Machine-learning estimates, not calculations

Calculations on orthorhombic IrGe (011)/cubic NaCl (100) with ML-r²SCAN+rVV10 (remark: this method failed a lab check: work of separation) yield a W_sep of 0.4 J m-2. Calculations on the Y (0001)–zinc blende-type BN (110) interface with ML-r²SCAN+rVV10 (remark: this method failed its lab check) yield a W_sep of 2.1 J m-2.